Estimates from a network trained on simulations for real and hypothetical materials (not simulated directly)

We ran ML-RPBE on a tetragonal MnZn2Ga2Mg2(001) slab (space group No. 99) and found that its Ead of H using RPBE is 0.11 eV. When an orthorhombic In2Lu3As5(100) slab (space group No. 31) is calculated with an ML model of the study of adsorption in HSE06 (starting from r2SCAN+rVV10's structures), the HSE06 ΔE_ads(O) is -0.08 eV. We ran ML-r²SCAN on the (11-20) surface of Ga2Ge2SeS (space group P3m1) and found that its r²SCAN adsorption energy of HCOO is -1.76 eV. We ran ML-r²SCAN on a cubic BaIrAs(201) slab (space group No. 198) and found that its H adsorption energy (r2SCAN) is -0.72 eV. When a monoclinic ordered Hf0.5Ti1.5N(110) slab (space group No. 12) is calculated with ML-RPBE, the Ead of H using RPBE is -1.22 eV. We ran an ML model of the study of adsorption in HSE06 (starting from r2SCAN's structures) on the (101) surface of HfTiPd6 (space group P4/mmm) and found that its HSE06 ΔE_ads(H) is -0.75 eV. We ran ML-RPBE on a tetragonal Ta2MoCo(001) slab (space group No. 123) and found that its Ead of H using RPBE is -0.61 eV. We ran an ML model of the study of adsorption in HSE06 (starting from r2SCAN's structures) on a tetragonal Co3Cu5Ga16(110) slab (space group No. 89) and found that its E_ads of CO (HSE06) is -1.42 eV. We ran an ML model of the study of adsorption in HSE06 (starting from r2SCAN's structures) on a triclinic ZnCoF5(001) slab (space group No. 2) and found that its HSE06 ΔE_ads(F) is 2.76 eV. When a tetragonal ReTiSi(001) slab (space group No. 129) is calculated with ML-RPBE, the Ead of H using RPBE is -0.16 eV. When a monoclinic La2AuSn(10-1) slab (space group No. 11) is calculated with an ML model of the study of adsorption in HSE06+D4 (starting from r2SCAN+rVV10's structures), the O adsorption energy (HSE06+D4) is -2.04 eV. When an orthorhombic Hf2TiN(101) slab (space group No. 71) is calculated with ML-RPBE, the Ead of H using RPBE is -0.96 eV. When the (101) surface of Ti2CrIr (space group P4/mmm) is calculated with ML-r²SCAN, the C adsorption energy (r2SCAN) is 0.84 eV. When a hexagonal Y3Pt2Ga3(11-21) slab (space group No. 189) is calculated with ML-RPBE, the Ead of H using RPBE is -0.42 eV. When a tetragonal FePd2Pt(110) slab (space group No. 123) is calculated with ML-r²SCAN, the Cl adsorption energy (r2SCAN) is -1.41 eV. When the (001) surface of Ba3LaAl (space group C2/m) is calculated with an ML model of the study of adsorption in HSE06+D4 (starting from r2SCAN's structures), the E_ads of OH (HSE06+D4) is -2.28 eV. When a chalcopyrite silver aluminium telluride(110) slab is calculated with ML-RPBE, the Ead of O using RPBE is 0.54 eV. When a tetragonal Y2CuH3(001) slab (space group No. 129) is calculated with ML-BEEF-vdW, on RPBE's structures, the N adsorption energy (BEEF-vdW) is -1.57 eV. We ran ML-r²SCAN on an orthorhombic Sc2GaSi(013) slab (space group No. 38) and found that its r²SCAN adsorption energy of OOH is 1.71 eV. When a trigonal HfTa3N2(20-21) slab (space group No. 164) is calculated with ML-RPBE, the Ead of H using RPBE is -1.17 eV. We ran an ML model of the study of adsorption in HSE06+D4 (starting from r2SCAN's structures) on a trigonal Nb3As4(10-13) slab (space group No. 156) and found that its S adsorption energy (HSE06+D4) is -1.71 eV. When a tetragonal GdCu2Si2(001) slab (space group No. 139) is calculated with ML-RPBE, the Ead of S using RPBE is -2.46 eV. When a rhombohedral Au3Co4Cu(10-14) slab (space group No. 166) is calculated with ML-r²SCAN, the H adsorption energy (r2SCAN) is -0.40 eV. We ran ML-RPBE on an orthorhombic Sr2CoAu3B4(301) slab (space group No. 44) and found that its Ead of H using RPBE is -0.51 eV.